Output of a DFT surrogate for real and hypothetical materials.

With ML-r²SCAN+rVV10 with HSE06 band edges, we obtain for a SrTl(111) (Pm3̄m)/La₂O₂Te(103) (I4/mmm) stack (remark: this method failed a lab check) a Schottky barrier to the conduction band of 1.03 eV.
With ML-r²SCAN+rVV10 with HSE06 band edges, we obtain for a Pd₃Sn(110) (Pm3̄m)/AlSb(100) (F4̄3m) stack, lattice match 2 (remark: this method failed a lab check) a Schottky barrier to the conduction band of 1.13 eV.
With ML-r²SCAN+rVV10 with HSE06 band edges, we obtain for a CrB₄(001) (Pnnm)/AlAs(100) (F4̄3m) stack, lattice match 2 (remark: this method failed a lab check) a Schottky barrier to the conduction band of 1.18 eV.
Calculations on a TiAl₃(101) (I4/mmm)/ZnSiN₂(010) (Pna2₁) stack with ML-r²SCAN+rVV10 with HSE06 band edges (remark: this method failed a lab check) yield a Schottky barrier to the conduction band of 1.98 eV.